Rough figures, taken from calculations and perturbed at random

[approximate r2SCAN] HfZrO4 in Pc, F migration by the interstitial mechanism, ordered ferroelectric, charge -1: energy barrier for diffusion (excluding formation) (along [0 0 1]) = 1.15 eV
[approximate HSE06] SiO2 in P3221, interstitial phosphorus diffusion, α-quartz, charge -1: migration barrier (along [0 0 1]) = 1.37 eV
[approximate HSE06] silicon, As_Si-Cl_i pair: position of the +2/0 level above the VBM = 0.47 eV
[approximate HSE06] 4H-SiC, Mg_Si substitutional defect with the Si-on-C substitution as its nearest neighbour: transition level above valence band (-1/-2) = 2.63 eV
[approximate r2SCAN] HfO2, He interstitial in the 0 charge state, polar orthorhombic: rate-limiting migration barrier (along [0 0 1]) = 1.39 eV
[approximate r2SCAN] wurtzite ZnO, +2 state of S on O moving with a neighbouring V_O: rate-limiting migration barrier (within the (0 0 1) plane) = 1.33 eV
[approximate HSE06] cubic BN, substitutional C on the B sublattice paired with a H atom at an interstitial site: neutral complex dissociation energy = 4.66 eV
[approximate HSE06] monoclinic ZrO2, nearest-neighbor pair of substitutional nitrogen on the oxygen sublattice and hafnium at a zirconium site: E(+2/-1) − E_VBM = 1.82 eV
[approximate HSE06] corundum (Al2O3), nearest-neighbor pair of substitutional Mg on the Al sublattice and Hf replacing an Al atom: binding energy of the pair in charge state 0 = 0.43 eV
[approximate HSE06] β-Ga2O3, In on Ga's site next to S on O's site (remark: In_Ga–S_O(+4) may not be converged): +4/+2 level, VBM-referenced = 0.94 eV
[approximate HSE06] wurtzite GaN, O occupying one N site and Sc on the Ga sublattice side by side: binding energy, neutral complex from neutral partners = -0.31 eV
[approximate HSE06] β-Si3N4, O substituting for N with O occupying one N site as its nearest neighbour (remark: the host may rearrange around O_N–O_N(-2); the host may rearrange around O_N(-1)): charge-conserving binding energy for O_N(-1) + O_N(-1) → O_N–O_N(-2) = 0.51 eV